Machine-learning estimates, not calculations

| compound | method | remark | work of separation [J/m²] |
|---|---|---|---|
| cubic TaC(100)/rhombohedral AlF3(01-12) | ML-predicted r2SCAN+rVV10 | this method failed a lab check: work of separation | 0.6 |
| orthorhombic Li2PdO2(001)/tetragonal SrTiN2(001) | ML-predicted r2SCAN+rVV10 | - | 1.5 |
| tetragonal ZrS(001)/cubic TaIr3(100) | ML-predicted r2SCAN+rVV10 | - | 2.4 |
| Fm-3m AcH2(111) on P-3m1 PdTe2(0001) | ML-predicted r2SCAN+rVV10 | - | 2 |
| tetragonal Hf3Si2(110)/orthorhombic Sr2PdO3(001) | ML-predicted r2SCAN+rVV10 | this method failed a lab check: work of separation | 2.1 |
| I4/mmm TiAl3(101) on P42/mnm MoO2(101) | ML-predicted r2SCAN+rVV10 | - | 3.3 |
| Re(0001) on top of TiSi(110) | ML-predicted r2SCAN+rVV10 | this method has passed no lab check, and failed one on pairs that react | 3.8 |
| cubic CuAu3(100)/cubic Bi12GeO20(110) | ML-predicted r2SCAN+rVV10 | this method failed a lab check: work of separation | 1 |